Learned estimates of DFT results for known or invented materials

We ran an ML model of a dielectric-dependent hybrid + spin-orbit coupling on the β-Ga1.75Al0.25O3/β-Y2O3 interface grown on β-Ga2O3(001) (remark: this method failed a lab check) and found that its valence band offset Ev(first layer) − Ev(second layer) is 0.1 eV. When the BaSn0.5Zr0.5O3/SrTiO3 interface grown on NdScO3(001) is calculated with an ML model of a dielectric-dependent hybrid + spin-orbit coupling (remark: this method failed a lab check), the valence band offset Ev(first layer) − Ev(second layer) is -0.9 eV.